These calculated values have been blurred a little, so none is exact.

With approximate DFT (r2SCAN), the top of the highest hop in which the guest moves for Ge migration by the vacancy mechanism in In2O3 (Ia-3, bixbyite, on In's site, paired with a vacancy of In, charge -2) is about 2.68 eV.
The transition level below conduction band (+2/+1) obtained with approximate hybrid DFT (HSE06) for F_i in InGaZnO4 (indium gallium zinc oxide) (P2/m, chemically ordered alloy) (remark: F_i(+1) can rearrange into a lower defect; F_i can rearrange into a lower defect) is 3.0 eV.
Approximate DFT (r2SCAN) puts the migration barrier (in all three dimensions) for zinc hopping between interstitial positions in tetragonal SrTiO3 (I4/mcm, q=+2) at 0.31 eV.
Entry for the GaSb/Al0.5Ga0.5As0.125Sb0.875 interface on a (001) GaSb substrate: approximate HSE06 + spin-orbit coupling hole barrier from the first layer into the second = about 0.16 eV.
In the approximate r²SCAN+rVV10 with HSE06 band edges description of R32 Ni3Se2(01-12) on R-3c AlF3(10-14) (remark: this method failed a lab check: a barrier's change between two metals on one substrate), the hole barrier is about 6.86 eV.
Question: For S on N's site next to Y on Al's site in wurtzite AlN (P63mc), what is the transition level above valence band (+1/0) in approximate PBE0? Answer: about 5.5 eV.
The approximate hybrid DFT (HSE06) metastable transition level below conduction band (0/-1) for the Y_Zr–Ga_Hf pair in HfZrO4 (hafnium zirconium oxide) (Pc, chemically ordered alloy) is about 4.4 eV.
